Estimates for ideal, clean interfaces

Within surrogate r2SCAN+rVV10, R3m MoS2(0001) on R-3m Sr2NI(0001) is found to have an ideal work of separation of 0.2 J m-2.
Within surrogate r2SCAN+rVV10, orthorhombic BaCu2Se2(100) covered by hexagonal LaCu2(10-11) (remark: this method failed a lab check: work of separation) is found to have an ideal work of separation of 2.5 J m-2.
a film of Cu(001) on O-terminated PtCoO2(0001) (delafossite type) was studied in surrogate r2SCAN+rVV10 (remark: this method has passed no lab check, and failed one on pairs that react), where its ideal work of separation equals 3.4 J m-2.
orthorhombic ZnGeN2(010) covered by tetragonal ZnGa2Se4(100) was studied in surrogate r2SCAN+rVV10, where its ideal work of separation equals 0.4 J m-2.
Within surrogate r2SCAN+rVV10, cubic RbF(100) covered by cubic ZrIr3(100) (remark: this method failed a lab check: work of separation) is found to have an ideal work of separation of 1.1 J m-2.
tetragonal NbP(101) covered by tetragonal Ti4O5(100) was studied in surrogate r2SCAN+rVV10, where its ideal work of separation equals 2.6 J m-2.
Within surrogate r2SCAN+rVV10, orthorhombic Ca3SiO(001) covered by cubic NbC(100) (remark: this method failed a lab check: work of separation) is found to have an ideal work of separation of 1.1 J m-2.
Within surrogate r2SCAN+rVV10, cubic PbSe(111) covered by cubic Pt(111) (remark: this method failed a lab check: work of separation) is found to have an ideal work of separation of 1.1 J m-2.
orthorhombic BaZnF4(010) covered by cubic SrTiO3(100) was studied in surrogate r2SCAN+rVV10, where its ideal work of separation equals 0.8 J m-2.
a film of Pt3Sn(111) on WO3(001) (monoclinic tungsten trioxide type) was studied in surrogate r2SCAN+rVV10 (remark: this method failed a lab check: a work of adhesion's change between two substrates), where its ideal work of separation equals 0.7 J m-2.
Within surrogate r2SCAN+rVV10, Im-3m Fe(110) on Fm-3m PbSe(100) (remark: this method failed a lab check: work of separation) is found to have an ideal work of separation of 1.8 J m-2.
HfO2(001) [Pbca] covered by tetragonal Mn2Au(001) was studied in surrogate r2SCAN+rVV10 (remark: this method failed a lab check: work of separation), where its ideal work of separation equals 1.7 J m-2.
Within surrogate r2SCAN+rVV10, rhombohedral YOF(0001) covered by cubic Pb(111) (remark: this method failed a lab check: work of separation) is found to have an ideal work of separation of 0.3 J m-2.
Within surrogate r2SCAN+rVV10, Cmcm AgCuS(010) on P63/mmc MoS2(0001) is found to have an ideal work of separation of 0.3 J m-2.
P63/mmc Ta2GaC(0001) on C2/m TaTe2(20-1) was studied in surrogate r2SCAN+rVV10, where its ideal work of separation equals 1.8 J m-2.
cubic SiC2N4(100) covered by cubic KCl(100) was studied in surrogate r2SCAN+rVV10, where its ideal work of separation equals 0.4 J m-2.